Estimated by a model fitted to DFT

Q: What does estimated r2SCAN+rVV10 give for P42/mnm Bi2MgO6(100) on Pmc21 ScAlN2(010) [wurtzite (10-10)]?
A: The W_sep is 3 J/m^2.

Q: What does estimated r2SCAN+rVV10 give for I4/mcm potassium azide (112) on a Pnma tin sesquisulfide (001) substrate?
A: The W_sep is 0.28 J/m^2.

Q: What does estimated r2SCAN+rVV10 give for the titanium monosilicide (001)–antimony(0001) interface (remark: this method has passed no lab check, and failed one on pairs that react)?
A: The W_sep is 1.02 J/m^2.

Task: estimate the estimated r2SCAN+rVV10 result for Pa3̄ palladium diarsenide (110) on a R3̄m Ca₂PI(101̄4) substrate (remark: this method failed a lab check: work of separation).
Answer: W_sep 0.84 J/m^2